SnS<sub>2</sub> monolayer on a Ti(10-11) electrode was studied in ML-r²SCAN+rVV10, where its unrelaxed work of separation equals 9.0 J/m².
Within ML-r²SCAN+rVV10, PdSe<sub>2</sub> monolayer on an AuAl<sub>2</sub>(111) electrode is found to have a unrelaxed work of separation of 2.1 J/m².
Within ML-r²SCAN+rVV10, SnSe<sub>2</sub> monolayer on a Tl(0001) electrode is found to have a unrelaxed work of separation of 0.7 J/m².
monolayer ZrS2 on NiSi2(111) was studied in ML-r²SCAN+rVV10, where its unrelaxed work of separation equals 0.7 J/m².
Within ML-r²SCAN+rVV10, MoTe<sub>2</sub> monolayer on a Ti<sub>2</sub>CCl<sub>2</sub> electrode is found to have a unrelaxed work of separation of 0.3 J/m².
Within ML-r²SCAN+rVV10, monolayer HfSe2 on Pt(111) is found to have a unrelaxed work of separation of 1.1 J/m².
ZrS<sub>3</sub> monolayer on a Zn(0001) electrode was studied in ML-r²SCAN+rVV10, where its unrelaxed work of separation equals 0.4 J/m².
Within ML-r²SCAN+rVV10, MoSe<sub>2</sub> monolayer on a Cu(111) electrode is found to have a unrelaxed work of separation of 0.9 J/m².
ZrNCl monolayer on a Sn(100) electrode was studied in ML-r²SCAN+rVV10, where its unrelaxed work of separation equals 0.3 J/m².
Within ML-r²SCAN+rVV10, PdS<sub>2</sub> monolayer on a ZrSiTe electrode is found to have a unrelaxed work of separation of 0.3 J/m².
BiOBr monolayer on a Pd(100) electrode was studied in ML-r²SCAN+rVV10, where its unrelaxed work of separation equals 0.8 J/m².
Within ML-r²SCAN+rVV10, HfS<sub>2</sub> monolayer on an Os(0001) electrode is found to have a unrelaxed work of separation of 1.4 J/m².
Within ML-r²SCAN+rVV10, BiOCl monolayer on a TiTe<sub>2</sub> electrode is found to have a unrelaxed work of separation of 0.2 J/m².
WSSe monolayer (S side down) on a Ta(110) electrode was studied in ML-r²SCAN+rVV10, where its unrelaxed work of separation equals 1.8 J/m².
Within ML-r²SCAN+rVV10, ZrNCl monolayer on a Sn(101) electrode is found to have a unrelaxed work of separation of 0.3 J/m².
Within ML-r²SCAN+rVV10, HfS<sub>2</sub> monolayer on a Ni(111) electrode is found to have a unrelaxed work of separation of 1.3 J/m².